amorphous ZrO2 with a crystalline Zr3ScC4 metal gate / ML-r2SCAN (remark: a learned potential made the glass) / unrelaxed work of adhesion: 4.04 J/m²
Tl3Sr on amorphous SiO2 / ML-r2SCAN (remark: a learned potential made the glass) / unrelaxed work of adhesion: 1.09 J/m²
amorphous ZrO2 with an AlLa metal gate / ML-r2SCAN (remark: a learned potential made the glass) / unrelaxed work of adhesion: 3.11 J/m²
amorphous Al2O3 with a crystalline Mo3Sc metal gate / ML-r2SCAN (remark: a learned potential made the glass) / unrelaxed work of adhesion: 3.52 J/m²
Ba3Hf on amorphous SiO2 / ML-r2SCAN (remark: a learned potential made the glass) / unrelaxed work of adhesion: 2.95 J/m²
amorphous ZrO2 with a largely disordered AuLa metal gate / ML-r2SCAN (remark: a learned potential made the glass) / unrelaxed work of adhesion: 3.79 J/m²
amorphous Al2O3 with an AlSb metal gate / ML-r2SCAN (remark: a learned potential made the glass) / unrelaxed work of adhesion: 1.50 J/m²
AlNb on amorphous ZrO2 / ML-r2SCAN (remark: a learned potential made the glass) / unrelaxed work of adhesion: 2.30 J/m²
amorphous ZrO2 with a WN metal gate, interfacial oxygen 2 nm⁻² / ML-r2SCAN (remark: a learned potential made the glass) / unrelaxed work of adhesion: 3.61 J/m²
amorphous HfO2 with a largely disordered W3Zr metal gate, interfacial oxygen 4.5 nm⁻² / ML-r2SCAN (remark: a learned potential made the glass) / unrelaxed work of adhesion: 3.63 J/m²
amorphous HfSiO4 with a crystalline MoN metal gate / ML-r2SCAN (remark: a learned potential made the glass) / unrelaxed work of adhesion: 1.39 J/m²
Mn3Ir on amorphous HfSiO4 with 7 O/nm² between them / ML-r2SCAN (remark: a learned potential made the glass) / unrelaxed work of adhesion: 1.44 J/m²
amorphous ZrO2 with a crystalline Nb3Mg metal gate / ML-r2SCAN (remark: a learned potential made the glass) / unrelaxed work of adhesion: 3.14 J/m²
amorphous ZrO2 with a largely disordered HfNi metal gate / ML-r2SCAN (remark: a learned potential made the glass) / unrelaxed work of adhesion: 4.53 J/m²
amorphous HfO2 with a TiRh metal gate / ML-r2SCAN (remark: a learned potential made the glass) / unrelaxed work of adhesion: 3.09 J/m²
crystalline TiV on amorphous HfO2 with 7 O/nm² between them / ML-r2SCAN (remark: a learned potential made the glass) / unrelaxed work of adhesion: 3.29 J/m²
crystalline YRe on amorphous HfO2 with 2 O/nm² between them / ML-r2SCAN (remark: a learned potential made the glass) / unrelaxed work of adhesion: 3.92 J/m²
amorphous Al2O3 with a largely disordered La metal gate / ML-r2SCAN (remark: a learned potential made the glass) / unrelaxed work of adhesion: 3.67 J/m²
IrPt on amorphous Al2O3 / ML-r2SCAN (remark: a learned potential made the glass) / unrelaxed work of adhesion: 1.24 J/m²
amorphous SiO2 with a ZnAu metal gate / ML-r2SCAN (remark: a learned potential made the glass) / unrelaxed work of adhesion: 0.16 J/m²
amorphous Al2O3 with a BaCo metal gate / ML-r2SCAN (remark: a learned potential made the glass) / unrelaxed work of adhesion: 1.94 J/m²
largely disordered AlY on amorphous Al2O3 / ML-r2SCAN (remark: a learned potential made the glass) / unrelaxed work of adhesion: 3.24 J/m²
TiZr on amorphous ZrO2 / ML-r2SCAN (remark: a learned potential made the glass) / unrelaxed work of adhesion: 4.54 J/m²
amorphous ZrO2 with a Nb3Al metal gate, interfacial oxygen 7 nm⁻² / ML-r2SCAN (remark: a learned potential made the glass) / unrelaxed work of adhesion: 2.86 J/m²
amorphous HfO2 with a crystalline MoZr metal gate / ML-r2SCAN (remark: a learned potential made the glass) / unrelaxed work of adhesion: 3.47 J/m²
amorphous HfO2 with a crystalline NiW metal gate, interfacial oxygen 7 nm⁻² / ML-r2SCAN (remark: a learned potential made the glass) / unrelaxed work of adhesion: 2.53 J/m²
IrSi3 on amorphous HfO2 with 4.5 O/nm² between them / ML-r2SCAN (remark: a learned potential made the glass) / unrelaxed work of adhesion: 3.24 J/m²
amorphous ZrO2 with a Cd3Mo metal gate / ML-r2SCAN (remark: a learned potential made the glass) / unrelaxed work of adhesion: 0.68 J/m²
crystalline Zr3Mo on amorphous ZrO2 / ML-r2SCAN (remark: a learned potential made the glass) / unrelaxed work of adhesion: 4.13 J/m²
amorphous HfO2 with a crystalline RuW metal gate / ML-r2SCAN (remark: a learned potential made the glass) / unrelaxed work of adhesion: 2.66 J/m²
Sn3Pt on amorphous ZrO2 with 4.5 O/nm² between them / ML-r2SCAN (remark: a learned potential made the glass) / unrelaxed work of adhesion: 2.47 J/m²
amorphous Al2O3 with a Hf3Ta metal gate, interfacial oxygen 7 nm⁻² / ML-r2SCAN (remark: a learned potential made the glass) / unrelaxed work of adhesion: 2.48 J/m²